According to ML-DFT-HSE06, glassy Ta-doped SiO2 (17 cation % Ta) (remark: a learned potential made the glass) has an estimated band gap including tail states of 5.60 eV.
According to ML-DFT-HSE06, amorphous As oxide (remark: a learned potential made the glass) has an estimated band gap including tail states of 4.31 eV.
According to ML-DFT-r2SCAN, amorphous Sb65Al18Y17 oxide (remark: a learned potential made the glass) has an estimated band gap including tail states of 2.85 eV.
At the ML-DFT-HSE06 level, amorphous Al41Si35Sr24 oxynitride with 37% N (remark: a learned potential made the glass) shows an estimated band gap including tail states of 3.93 eV.
According to ML-DFT-HSE06, glassy iron-germanium-antimony-tellurium (7 at.% Fe, 21 at.% Ge, 19 at.% Sb and 53 at.% Te) (remark: a learned potential made the glass) has an estimated bandgap without tail states of 1.31 eV.
According to ML-DFT-r2SCAN, amorphous Mg42Si31Y20Ti7 oxynitride with 31% N (remark: a learned potential made the glass) has an estimated band gap including tail states of 2.76 eV.
At the ML-r²SCAN+D3 level, amorphous Ge36Sb5Te27Se32 (remark: a learned potential made the glass) shows an estimated bandgap without tail states of 1.19 eV.
At the ML-DFT-HSE06 level, glassy La-Sc-Si-Ta-O (cation ratio La:Sc:Si:Ta = 38:31:19:12) (remark: a learned potential made the glass) shows an estimated band gap including tail states of 5.31 eV.